Estimated by a model fitted to DFT

[ML-estimated r2SCAN] ZnSe, Fe interstitial migration, +2 charge state: migration barrier = 0.56 eV
[ML-estimated r2SCAN] rhombohedral YOF (R-3m), Ti interstitial migration, rhombohedral, +1 charge state: migration barrier = 2.15 eV
[ML-r2SCAN] ZnO, Fe interstitial migration, +3 charge state: migration barrier = 0.86 eV
[ML-estimated HSE06] orthorhombic HfO2 (Pca2_1), Te interstitial migration, polar orthorhombic, neutral: migration barrier = 1.08 eV
[surrogate r2SCAN] GeO2 (P42/mnm), Cr migration by the interstitial mechanism, rutile, charge +3: migration barrier = 1.73 eV
[ML-predicted r2SCAN] WS2 (P63/mmc), Sn migration by the interstitial mechanism, bulk 2H, charge 0: migration barrier = 1.15 eV
[surrogate r2SCAN] SiGe (F-43m), Co migration by the interstitial mechanism, ordered zinc-blende, charge +1: migration barrier = 0.65 eV
[ML-r2SCAN] SnO (P4/nmm), Y migration by the interstitial mechanism, tetragonal, charge +3: migration barrier = 0.98 eV
[surrogate r2SCAN] Cu2O (Pn-3m), Ge migration by the interstitial mechanism, cuprite, charge +4: migration barrier = 1.08 eV
[estimated HSE06] cubic Y2O3 (Ia-3), vanadium interstitial migration, bixbyite, +3 charge state: migration barrier = 1.95 eV
[estimated r2SCAN] cubic SiC (F-43m), Sn interstitial migration, 3C, neutral: migration barrier = 2.08 eV
[ML-estimated HSE06] Al2O3 (R-3c), N migration by the interstitial mechanism, corundum, charge -1: migration barrier = 1.92 eV
[estimated r2SCAN] cubic CaF2 (Fm-3m), V_Ca-mediated Sc_Ca diffusion, fluorite-type, -1 charge state: migration barrier = 2.55 eV
[ML-predicted r2SCAN] tetragonal TiO2 (I4_1/amd), F interstitial migration, anatase, -1 charge state: migration barrier = 0.6 eV
[ML-r2SCAN] ZrO2 (P21/c), Zn migration by the interstitial mechanism, monoclinic, charge +2: migration barrier = 2.22 eV
[surrogate HSE06] ZnTe, H interstitial migration, -1 charge state: migration barrier = 0.87 eV
[ML-r2SCAN] GaAs, V_Ga-mediated Ta_Ga diffusion, -1 charge state: migration barrier = 2.01 eV
[estimated r2SCAN] WSe2 (P63/mmc), Ti migration by the interstitial mechanism, bulk 2H, charge 0: migration barrier = 1.53 eV
[ML-r2SCAN] cubic CoSi2 (Fm-3m), V_Si-mediated I_Si diffusion, fluorite-type: migration barrier = 2.18 eV
[ML-HSE06] AlAs, V_Al-mediated Si_Al diffusion, -2 charge state: migration barrier = 2.42 eV
[ML-estimated r2SCAN] In2O3 (Ia-3), Nb migration by the vacancy mechanism, bixbyite, on In's site, paired with a vacancy of In, charge -3: migration barrier = 2.8 eV
[ML-r2SCAN] CdTe (F-43m), Hf migration by the interstitial mechanism, zinc-blende, charge +1: migration barrier = 1.27 eV
[ML-predicted HSE06] cubic C (Fd-3m), Mo interstitial migration, diamond-cubic, +1 charge state: migration barrier = 3.09 eV
[ML-HSE06] cubic Y3Al5O12 (Ia-3d), I interstitial migration, garnet, -1 charge state: migration barrier = 1.03 eV
[ML-r2SCAN] cubic BAs (F-43m), V_B-mediated Ca_B diffusion, zinc-blende, neutral: migration barrier = 3.74 eV
[ML-estimated HSE06] cubic Sc2O3 (Ia-3), V_O-mediated Br_O diffusion, bixbyite, +3 charge state: migration barrier = 1.96 eV
[ML-predicted HSE06] trigonal La2O3 (P-3m1), V_O-mediated P_O diffusion, hexagonal, +1 charge state: migration barrier = 1.47 eV
[ML-predicted r2SCAN] tetragonal SnO2 (P4_2/mnm), Cr interstitial migration, rutile, +2 charge state: migration barrier = 1.01 eV
[surrogate r2SCAN] NiSi (Pnma), H migration by the interstitial mechanism, orthorhombic: migration barrier = 0.56 eV
[ML-predicted r2SCAN] GaN (P63mc), Ru migration by the interstitial mechanism, wurtzite, charge +4: migration barrier = 2.15 eV
[estimated r2SCAN] Si (Fd-3m), Zn migration by the vacancy mechanism, diamond-cubic, on Si's site, paired with a vacancy of Si, charge -1: migration barrier = 1.2 eV
[ML-HSE06] tetragonal SrTiO3 (I4/mcm), V_O-mediated As_O diffusion, tetragonal, +1 charge state: migration barrier = 1.46 eV